Estimates, from a fitted model

For each compound: ML-estimated fundamental gap [eV]; ML-estimated thermal conductivity k [W/(m K)]; ML-estimated formation enthalpy [eV atom⁻¹]; ML-estimated bulk modulus [GPa]
Sm0.6Lu1.4NiMnO6: 1.6, 2.2, -2.8, 190
Li3WN3 (lithium tungsten nitride): 2.8, 4.7, -0.76, 63
Co3Sn0.35In1.65S2 (cobalt tin indium sulfide): 0.44, 2.2, -0.39, 100
Ba0.98Sr0.02O: 4.3, 1.8, -2.9, 74
Hf0.6Ti0.4Se2: 0.39, 2.9, -1.4, 38
Cs3B6ClO10: 6.8, 1.6, -2.6, 49
NdPO3: 5.1, 2.7, -3.2, 110
HgZn3PrNaTe6: 1.2, 0.56, -0.77, 34